Estimates, from a fitted model

Columns: ML-estimated hardness [GPa]; ML-estimated coefficient of thermal conductivity [W/(m K)]; ML-estimated bulk modulus [gigapascals]
FeMg2 is 2.72 18.9 61
Al2K2S7 is 1.37 1.36 18.1
Mn7Sb10Cl8O18 is 1.87 1.48 39.1
Hf1.06Zr0.02Nb0.9Cr4.02 is 9.1 26.4 201
Ba3Co3O14Si2Ta is 8.0 1.73 98
PdP is 6.1 17.7 136
TiFe3C is 10.6 10.1 216
AlRh2 is 5.1 21.7 210
Cs2ZnGe0.29Si0.71Se4 (Pmn21) is 1.45 0.59 18.4
BaCeCuTe3 is 1.67 0.90 35.7
K3NaCa3P4O15 is 3.64 1.65 56
Mg3LaN is 3.33 17.3 62
VFeNiPdPt is 3.02 18.3 203
V5Si0.4P0.6B2 is 19.3 23.1 224
Y2B3 is 11.2 34.1 136
FeBiBaO3 is 4.30 1.54 79